Task: estimate the ML-r2SCAN+rVV10 result for LaAgTe$_2$ (P$\bar{4}$2$_1$m) (remark: without LO-TO splitting).
Answer: top optical phonon 148 cm⁻¹

Q: What does ML-r2SCAN+U give for TlMoO$_4$ (P2$_1$2$_1$2) (remark: without LO-TO splitting)?
A: The top optical phonon is 939 cm⁻¹.

Task: estimate the ML-r2SCAN+U result for CoGa$_2$O$_4$ (Imma) (remark: without LO-TO splitting).
Answer: top optical phonon 724 cm⁻¹

Task: estimate the ML-r2SCAN+rVV10 result for Cs2Au2SnS4 (R-3) (remark: without LO-TO splitting).
Answer: top optical phonon 366 cm⁻¹

Q: What does ML-HSEsol give for Sn6AsH3 (Cmc21) (remark: without LO-TO splitting)?
A: The top optical phonon is 1714 cm⁻¹.

Q: What does ML-r2SCAN give for Ra2MnCoGePbSe12 (P1) (remark: without LO-TO splitting)?
A: The top optical phonon is 314 cm⁻¹.

Q: What does ML-r2SCAN0 give for Co2 I5 Pd1 (Cmcm) (remark: without LO-TO splitting)?
A: The top optical phonon is 241 cm⁻¹.

Task: estimate the ML-r2SCAN result for AgScCr$_2$Au$_8$ (I$\bar{4}$m2) (remark: without LO-TO splitting).
Answer: top optical phonon 209 cm⁻¹